Machine-learning estimates for known or invented materials:

formula & symmetry & functional & result \\
\hline
HfSc6Pd4RuRh2 & No. 21 & ML-r²SCAN & free-carrier plasma frequency 4.33 eV \\
TbRhGe2 & No. 71 & ML-r²SCAN & free-carrier plasma frequency 3.24 eV \\
TaPd6Au & No. 123 & ML-r²SCAN & free-carrier plasma frequency 4.03 eV \\
SrIr4Si3 & No. 129 & ML-r²SCAN & free-carrier plasma frequency 4.24 eV \\
Y3NiSi3 & Imm2 & ML-r²SCAN & free-carrier plasma frequency 2.56 eV \\
Nb2Rh3Mg & Cmmm & ML-r²SCAN & free-carrier plasma frequency 4.39 eV \\
NbW2Si6 & No. 21 & ML-r²SCAN & free-carrier plasma frequency 2.88 eV \\
FePdIrAl & No. 216 & ML-r²SCAN & free-carrier plasma frequency 5.55 eV \\
TaRhTe2 & P2/c & ML-r²SCAN & free-carrier plasma frequency 1.62 eV \\
CaLa2Y10Ga10Ni4 & R3m & ML-r²SCAN & free-carrier plasma frequency 1.90 eV \\
Hf7P2As2 & No. 44 & ML-r²SCAN & free-carrier plasma frequency 2.62 eV \\
Nb4GeN2Sb & No. 187 & ML-r²SCAN & free-carrier plasma frequency 4.72 eV \\
La4Pt2Au5 & P2/m & ML-r²SCAN & free-carrier plasma frequency 3.37 eV \\
HfNb3C3 & No. 221 & ML-r²SCAN, from the Fermi surface & average Drude plasma frequency 4.66 eV \\
DyHoHg7 & No. 175 & ML-r²SCAN & free-carrier plasma frequency 4.68 eV \\
Ta5VCu3 & No. 193 & ML-r²SCAN & free-carrier plasma frequency 2.70 eV \\
ordered HfSn0.125Ge0.875 & No. 62 & ML-r²SCAN, from the Fermi surface & average Drude plasma frequency 2.46 eV \\
Sr2Cu4ZnY3 & No. 115 & ML-r²SCAN & free-carrier plasma frequency 3.15 eV \\
Ti3Cr9C8S4 & Pm & ML-r²SCAN+rVV10 & free-carrier plasma frequency 1.41 eV \\
Pd2TeS3 & C2/m & ML-r²SCAN+rVV10 & free-carrier plasma frequency 2.52 eV \\
Zr4Mn2In3C3 & No. 38 & ML-r²SCAN & free-carrier plasma frequency 2.23 eV \\
Nb3V2B6 & No. 65 & an ML model of the bands' velocities (r²SCAN, with PBEsol's spin-orbit correction) & r2SCAN plasma frequency 4.26 eV \\
LaSc2Co & No. 123 & ML-r²SCAN & free-carrier plasma frequency 3.86 eV \\
Hf2VS6 & No. 154 & ML-r²SCAN+rVV10 & free-carrier plasma frequency 0.66 eV \\